Surrogate-model predictions

| Formula | Method | Remark | Ideal work of separation [J/m^2] |
|---|---|---|---|
| Sr2Nb5O9(001)/FeNi3(111) stack | ML-predicted r2SCAN+rVV10 | - | 2 |
| Im-3m Cs(100) on Fm-3m HoS(100) | ML-predicted r2SCAN+rVV10 | - | 0.47 |
| ZrSe3(001)/CuGaS2(103) stack | ML-predicted r2SCAN+rVV10 | - | 0.31 |
| BaB2Se6(001)/HfSe3(001) stack | ML-predicted r2SCAN+rVV10 | - | 0.27 |
| NbAs(001)/ZnO2H2(101) stack | ML-predicted r2SCAN+rVV10 | this method failed a lab check: work of separation | 1.62 |
| Na3OCl(110)/HgCdTe2(001) [zincblende (100)] stack | ML-predicted r2SCAN+rVV10 | - | 0.56 |
| Nb2Se(001)/ferroelectric orthorhombic HfO2(110) stack | ML-predicted r2SCAN+rVV10 | this method failed a lab check: work of separation | 1.34 |
| HgPo(110)/LaNi2(111) stack | ML-predicted r2SCAN+rVV10 | - | 2.34 |
| TiRu(100)/SnNb2O6(001) stack | ML-predicted r2SCAN+rVV10 | this method failed a lab check: work of separation | 2.91 |
| Pm-3m TmTl(110) on P2/c YTaO4(001) | ML-predicted r2SCAN+rVV10 | this method failed a lab check: work of separation | 1.6 |
| VH2(110)/Mo2N(001) stack | ML-predicted r2SCAN+rVV10 | - | 3.23 |
| SrPd5(10-10)/AgCd2GaS4(010) stack | ML-predicted r2SCAN+rVV10 | this method failed a lab check: work of separation | 1.62 |
| Fm-3m Pd(110) on I-42m Cu2CdSnS4(001) | ML-predicted r2SCAN+rVV10 | this method failed a lab check: work of separation | 1.66 |
| SrCaSi(001)/MgB9N(0001) stack | ML-predicted r2SCAN+rVV10 | - | 1.51 |
| C2/m TaAs2(20-1) on Fm-3m LaN(100) | ML-predicted r2SCAN+rVV10 | this method failed a lab check: work of separation | 1.28 |
| In(001)/NiSi(011) stack | ML-predicted r2SCAN+rVV10 | - | 1.71 |